Machine-learning estimates for real and hypothetical materials (not calculations):

- NiSi2(110) contact to monolayer GaS: ML-r2SCAN+rVV10 with HSE06 band edges (remark: this method failed a lab check) ΦBn 1.08 eV
- Cu(111) contact to monolayer SnSe: ML-r2SCAN+rVV10 with HSE06 band edges (remark: this method failed a lab check) ΦBn 0.71 eV
- Re(0001) contact to monolayer BiOBr: ML-r2SCAN+rVV10 with HSE06 band edges (remark: this method failed a lab check) ΦBn -0.53 eV
- monolayer phosphorene on Sc(0001): ML-r2SCAN+rVV10 with HSE06 band edges (remark: this method failed a lab check) ΦBn 0.79 eV